Estimated by a model fitted to DFT

## tetragonal SrTiO3 (space group I4/mcm), Fe interstitial beside a Na_Ti substitution
surrogate HSE06 results
binding energy for E_F pinned at the host's own trapped hole's level: 0.6 eV

## hafnon, HfSiO4, P on Hf's site next to Sc on Hf's site
ML-estimated HSE06 results
charge-conserving binding energy for P_Hf(-3) + Sc_Hf(-1) → P_Hf–Sc_Hf(-4): -0.7 eV

## cubic BN, C in place of one N atom paired with a Co interstitial
ML-HSE06 results
binding energy with pair and constituents neutral: 5.3 eV

## ferroelectric orthorhombic HfO2, first-neighbour pair formed by an interstitial K atom and the Y-on-Hf substitution
ML-HSE06 results
binding energy (positive if they attract) (Fermi level at the conduction band's bottom): 0.14 eV

## bixbyite In2O3 (space group Ia-3), Al on In's site next to interstitial Co
ML-estimated HSE06 results
complex binding energy, Al_In(0) + Co_i(+3) → Al_In–Co_i(+3): 0.63 eV

## wurtzite AlN, first-neighbour pair formed by K substituting for Al and N at an interstitial site
ML-predicted HSE06 results
binding energy at E_F = the conduction band's bottom: -1.67 eV

## beta-Si3N4, nearest-neighbour pair of Li on the Si sublattice and one Zn atom in place of a host Si atom
ML-estimated HSE06 results
fixed-charge binding energy for Li_Si(-1) + Zn_Si(-1) → Li_Si–Zn_Si(-2): 0.33 eV

## zinc-blende ZnTe, Ca substituting for Zn directly beside Hf occupying one Zn site
surrogate HSE06 results
binding energy (positive if they attract) (Fermi level at the conduction band's bottom): 0.13 eV

## hexagonal La2O3, one W atom in place of a host La atom next to F at a site normally held by O
ML-HSE06 results
binding energy (attraction positive) for F_O(+1) + W_La(+3) → F_O–W_La(+4): -0.05 eV

## HfZrO4 (space group Pc), Sc_Zr substitutional defect paired with one S atom in place of a host O atom at nearest-neighbour distance, an ordered alloy
ML-HSE06 results
complex binding energy for total charge +3: 1.32 eV

## 3C-SiC, Be_Si-O_C pair
ML-predicted HSE06 results
neutral complex dissociation energy: 5.9 eV

## wurtzite GaN, nearest-neighbor pair of a F_N substitution and carbon substituting for gallium
ML-predicted HSE06 results
binding energy (positive if they attract) (between neutral defects): 2.12 eV

## silicon, one Pt atom in place of a host Si atom and substitutional Mg on the Si site side by side
surrogate HSE06 results
stabilization energy of the pair in Mg_Si(-1) + Pt_Si(0) → Mg_Si–Pt_Si(-1): 1.67 eV

## germanium, Ga on Ge's site next to Zn on Ge's site
ML-estimated HSE06 results
binding energy (positive if they attract) (Ga_Ge(-1) + Zn_Ge(-2) + h⁺ → Ga_Ge–Zn_Ge(-2)): -0.38 eV

## zinc-blende InP, Mo_In substitution paired with sulfur replacing a phosphorus atom
surrogate HSE06 results
binding energy, neutral complex from neutral partners: 0.77 eV

## ZrSiO4 (space group I41/amd), C_Si substitutional defect directly beside a single P atom replacing O
ML-estimated HSE06 results
energy released by the reaction C_Si(0) + P_O(+1) → C_Si–P_O(+1): 2.21 eV

## InGaZnO4 (space group P2/m), Li at an interstitial site directly beside a single Si atom replacing O, an ordered alloy
surrogate HSE06 results
neutral-state association energy: 1.19 eV

## litharge-type SnO, Re on Sn's site next to Te on O's site
ML-estimated HSE06 results
binding energy (positive if they attract) (Re_Sn(+2) + Te_O(0) → Re_Sn–Te_O(+2)): 0.18 eV

## zinc-blende GaAs, one K atom in an interstitial position adjacent to Re at a site normally held by Ga
estimated HSE06 results
binding energy (positive if they attract) (Fermi level at mid-gap): 0.23 eV

## β-Ga2O3, Ga occupying one O site with Be substituting for Ga as its nearest neighbour
ML-HSE06 results
stabilization energy of the pair in Be_Ga(-1) + Ga_O(-1) → Be_Ga–Ga_O(-2): -0.22 eV

## θ-Al2O3, first-neighbour pair formed by the V_Al defect and the S-on-O substitution
ML-estimated HSE06 results
pair binding energy at total charge -1: 3.83 eV

## α-quartz SiO2, single Sr atom replacing Si as a nearest neighbour of substitutional Al on the Si site
ML-HSE06 results
binding energy at E_F = the valence band's top: 1.38 eV

## zinc-blende GaSb, nitrogen atom at an interstitial site beside yttrium in place of one gallium atom
ML-predicted HSE06 results
complex binding energy, Y_Ga(0) + N_i(+1) → Y_Ga–N_i(+1): 0.3 eV

## zinc-blende AlAs (space group F-43m), Be_Al-F_As pair
estimated HSE06 results
fixed-charge binding energy (q = -1): 0.48 eV

## bixbyite Sc2O3, Br on O's site next to Na on Sc's site
estimated HSE06 results
equilibrium binding energy at the conduction band's bottom: 0.18 eV

## MgO (space group Fm-3m), Zn-on-Mg substitution in the first coordination shell of an empty Mg lattice site
estimated HSE06 results
equilibrium binding energy at the valence band's top: 0.27 eV

## rutile TiO2, W_Ti-N_i pair
surrogate HSE06 results
complex binding energy, W_Ti(+2) + N_i(+1) → W_Ti–N_i(+3): 0.14 eV

## monoclinic ZrO2 (space group P21/c), single Fe atom replacing Zr and S at a site normally held by O on neighbouring sites
surrogate HSE06 results
binding energy (attraction positive) for Fe_Zr(-1) + S_O(+4) → Fe_Zr–S_O(+3): 2.04 eV

## 2H-MoS2, Sc_Mo-Se_S pair
estimated HSE06 results
binding energy (positive if they attract) (Sc_Mo(-1) + Se_S(0) → Sc_Mo–Se_S(-1)): 0.02 eV

## SiGe, ordered as zinc blende (the real alloy is random), C_Si-Si_i complex
estimated HSE06 results
binding energy associated with C_Si(0) + Si_i(0) → C_Si–Si_i(0): 1.26 eV

## CuAu-type InGaAs2, Nb_Ga-Sn_Ga complex, an ordered alloy
surrogate HSE06 results
complex binding energy with E_F at the valence band's top: -0.51 eV

## cubic ZnS, 1NN complex of one Co atom in an interstitial position with a vacancy left by a missing S atom
ML-predicted HSE06 results
binding energy, neutral complex from neutral partners: 1.72 eV